Estimates for ideal, clean interfaces

formula; method; remark; ideal work of separation [J/m²]
YNi2(110) (Fd-3m)/LaP(100) (Fm-3m) interface; ML-r²SCAN+rVV10; this method failed a lab check: work of separation; 2.23
Sb2TeSe2(0001) (R3m)/GaS(0001) (P63/mmc) interface; ML-r²SCAN+rVV10; -; 0.21